C10H18O6Zn in P21/c | ML-r2SCAN+rVV10 | formation energy -0.50 eV per atom
Cd2MgO3 in P-3m1, trigonal | ML-r2SCAN+U | formation energy -1.83 eV per atom
Mn2Ti3GeO12 in Cmmm | ML-r2SCAN+U | formation energy -2.58 eV per atom
IrLaMnO5 in Ccce, orthorhombic | ML-r2SCAN+U | formation energy -2.17 eV per atom
HfNi2Pt13Sn3 in F-43m, cubic | ML-r²SCAN | formation energy -0.42 eV per atom
CaMo4Sc in Pbam, orthorhombic | ML-r²SCAN | formation energy 0.14 eV per atom
BaCdGa4O8 in Imm2, orthorhombic | ML-r²SCAN | formation energy -2.16 eV per atom
K3Np2S6Zr in C2/m, monoclinic | ML-r2SCAN+rVV10 | formation energy -1.86 eV per atom